{"compound": "amorphous silica/Ni3Sn interface", "method": "ML-r2SCAN meta-GGA", "remark": "a learned potential made the glass; this method failed a lab check", "WF_eff [eV]": 4.3}
{"compound": "amorphous zirconia/crystalline Mo3LuN4 interface", "method": "ML-r2SCAN meta-GGA", "remark": "a learned potential made the glass; this method failed a lab check", "WF_eff [eV]": 3.7}
{"compound": "La3Ti on amorphous SiO2", "method": "ML-r2SCAN meta-GGA", "remark": "a learned potential made the glass; this method failed a lab check", "WF_eff [eV]": 3.1}
{"compound": "amorphous zirconia/Al3Tc interface", "method": "ML-r2SCAN meta-GGA", "remark": "a learned potential made the glass; this method failed a lab check", "WF_eff [eV]": 3.7}
{"compound": "amorphous alumina/largely disordered Hf3La interface, with 7 interfacial O atoms per nm²", "method": "ML-r2SCAN meta-GGA", "remark": "a learned potential made the glass; this method failed a lab check", "WF_eff [eV]": 3.1}
{"compound": "amorphous zirconia/Lu3Ga interface", "method": "ML-r2SCAN meta-GGA", "remark": "a learned potential made the glass; this method failed a lab check", "WF_eff [eV]": 3.6}
{"compound": "amorphous zirconia/crystalline Nb3YN4 interface", "method": "ML-r2SCAN meta-GGA", "remark": "a learned potential made the glass; this method failed a lab check", "WF_eff [eV]": 3.6}
{"compound": "amorphous alumina/crystalline TaCoN2 interface, with 4.5 interfacial O atoms per nm²", "method": "ML-r2SCAN meta-GGA", "remark": "a learned potential made the glass; this method failed a lab check", "WF_eff [eV]": 5.1}